Machine-learning estimates, not calculations

c-In₂O₃, Be incorporated on the In sublattice adjacent to Re incorporated on the In sublattice
functional: ML-predicted HSE
binding energy (positive if they attract) (Be_In(-1) + Re_In(+2) → Be_In–Re_In(+1)): 1.07 eV